Estimated by a model fitted to DFT

ML-estimated r2SCAN+rVV10 gives Fe<sub>2</sub>B(101)/CoGe(110) an interfacial work of separation of 3.65 J m-2. ML-estimated r2SCAN+rVV10 gives P63/mmc ZrNi3(10-11) on Fddd SrN6(113) (remark: this method failed a lab check: work of separation) an interfacial work of separation of 1.2 J m-2. ML-estimated r2SCAN+rVV10 gives ZnSnF<sub>6</sub>(01-12)/GdTaO<sub>4</sub>(001) an interfacial work of separation of 1.53 J m-2. ML-estimated r2SCAN+rVV10 predicts that NdHg(111)/BaSe(100) (remark: this method failed a lab check: work of separation) has an interfacial work of separation of 0.73 J m-2. ML-estimated r2SCAN+rVV10 predicts that Cd(10-11)/LiRhO<sub>2</sub>(10-14) (remark: this method failed a lab check: work of separation) has an interfacial work of separation of 1.6 J m-2. ML-estimated r2SCAN+rVV10 gives hexagonal C(0001)/TiGe<sub>2</sub>(010) an interfacial work of separation of 0.35 J m-2. ML-estimated r2SCAN+rVV10 gives P-3m1 Sb2Te(0001) on Pnma TiB(001) an interfacial work of separation of 1.96 J m-2. ML-estimated r2SCAN+rVV10 predicts that P-62m Pd2Si(11-21) on I4/mcm Co2B(110) has an interfacial work of separation of 4.04 J m-2. ML-estimated r2SCAN+rVV10 gives InNbO<sub>4</sub>(010)/FeAs<sub>2</sub>(010) an interfacial work of separation of 0.75 J m-2. ML-estimated r2SCAN+rVV10 gives TmAu(100)/Ti<sub>5</sub>Se<sub>4</sub>(110) an interfacial work of separation of 1.89 J m-2. ML-estimated r2SCAN+rVV10 gives PdS(110)/Ba<sub>2</sub>PbO<sub>4</sub>(110) an interfacial work of separation of 0.76 J m-2. ML-estimated r2SCAN+rVV10 gives Na<sub>2</sub>Se(111)/BiTaO<sub>4</sub>(010) an interfacial work of separation of 0.88 J m-2. ML-estimated r2SCAN+rVV10 gives Nb-ended Nb<sub>2</sub>AlC(0001) with a Nb(110) overlayer (remark: this method has passed no lab check, and failed one on pairs that react) an interfacial work of separation of 5.11 J m-2. ML-estimated r2SCAN+rVV10 predicts that Zr<sub>2</sub>Si(211)/Sm(0001) has an interfacial work of separation of 2.55 J m-2. ML-estimated r2SCAN+rVV10 predicts that P-3m1 CaI2(0001) on P63/mmc SrAgP(0001) has an interfacial work of separation of 0.39 J m-2. ML-estimated r2SCAN+rVV10 gives VIr<sub>3</sub>(111)/Sr<sub>2</sub>Ge(010) (remark: this method failed a lab check: work of separation) an interfacial work of separation of 2.68 J m-2. ML-estimated r2SCAN+rVV10 predicts that BaAg<sub>2</sub>(121)/V<sub>2</sub>GaC(0001) has an interfacial work of separation of 2.21 J m-2. ML-estimated r2SCAN+rVV10 gives Sb<sub>2</sub>Te<sub>3</sub>(0001)/CdCN<sub>2</sub>(01-12) an interfacial work of separation of 0.37 J m-2. ML-estimated r2SCAN+rVV10 gives PtSe<sub>2</sub>(0001)/IrF<sub>3</sub>(0001) (remark: this method failed a lab check: work of separation) an interfacial work of separation of 0.88 J m-2. ML-estimated r2SCAN+rVV10 predicts that Ti(10-11)/Ta<sub>2</sub>Ni(211) has an interfacial work of separation of 4.61 J m-2. ML-estimated r2SCAN+rVV10 gives Im-3m Ta(111) on Fm-3m SrF2(111) (remark: this method failed a lab check: work of separation) an interfacial work of separation of 0.93 J m-2. ML-estimated r2SCAN+rVV10 predicts that NbSb<sub>2</sub>(001)/ErMg(111) has an interfacial work of separation of 2.99 J m-2. ML-estimated r2SCAN+rVV10 gives Y<sub>3</sub>Ge<sub>5</sub>(001)/NaBr(100) (remark: this method failed a lab check: work of separation) an interfacial work of separation of 0.38 J m-2. ML-estimated r2SCAN+rVV10 gives tetragonal zirconia-structured HfO<sub>2</sub>(101) with a Pb(001) overlayer (remark: this method failed a lab check: a work of adhesion's change between two substrates) an interfacial work of separation of 0.44 J m-2.